A machine-learned model estimated all of the following values to approximate the stated functional; they are not calculations or measurements. Some random noise has been added.

Method: ML-DFT (r2SCAN); property: segregation energy; structure: the phosphorus-on-Si substitution at the buried interface of dinickel germanide-covered silicon(110) (remark: an idealized interface); value: -0.9 eV.
The ML-hybrid DFT (HSE06) functional places the binding energy (neutral defects, positive if bound) for a vacancy–Ru defect pair (V_{O}–Ru_{Si}) in zircon (ZrSiO₄) at 3.9 eV.
Using ML-hybrid DFT (HSE06), we find that the binding energy Eb (energy cost of separating the pair) for neutral pair from neutral constituents for Pt on Si's site next to interstitial O in diamond cubic Si (Fd-3m) is 0.4 eV.
The ML-DFT (r2SCAN) functional places the solute segregation energy (energy with the dopant at its preferred interface site less that with it in the semiconductor) for an interstitial oxygen atom at the plane of contact between CuAl and silicon(110) (remark: an idealized interface) at about -1.2 eV.
Modelling the Pd5B2 (relaxed from COD 1525620)/silicon(111) interface with carbon on a host lattice site (remark: an idealized interface) with ML-DFT (r2SCAN), one finds that the bulk-to-interface transfer energy (dopant energy at the best interface site minus that in the semiconductor) is about -0.8 eV.
What does ML-hybrid DFT (HSE06) give for the E<sub>bind</sub> (> 0 is attractive) for neutral pair from neutral constituents of the B<sub>Ge</sub>–Ag<sub>Ge</sub> center in diamond-cubic Ge (No. 227)? 0.1 eV.
The ML-hybrid DFT (HSE06) data give the E<sub>b</sub> for neutral defects (energy released on pairing) for the Nb-W pair (Nb<sub>Ge</sub>–W<sub>i</sub>) in α-germanium as 1.8 eV.
The entry for strontium(111) on Al-terminated Ti2AlC(0001) with zirconium at an areal density of 10.5 nm^-2 where the two meet (remark: not checked against measurements) records the ML-DFT (r2SCAN) work of separation (relaxed, with the impurity staying on whichever surface gives the lower energy) as 1.61 J/m^2.
ML-r2SCAN+rVV10 predicts the relaxed work of separation (cost per unit area of detaching the film, with the impurity on the more favourable face) for the aluminum(111)-on-magnesium fluoride (110) interface carrying 2.5 atoms of hydrogen per square nanometre (remark: this method failed a lab check: a work of adhesion's change between two substrates) to be 0.55 J/m^2.
The work of separation after relaxation that ML-DFT (r2SCAN) assigns to copper(001)/palladium silicide (11-21) with boron at a dose of 8.5e14 cm^-2 between film and substrate (remark: not checked against measurements) is 1.82 J/m^2.
Using ML-DFT (r2SCAN), we find that the segregation energy per atom (most stable interface position minus a position inside the semiconductor) for the manganese interstitial at the YGa2/silicon(001) interface (remark: an idealized interface) is about -2.0 eV.
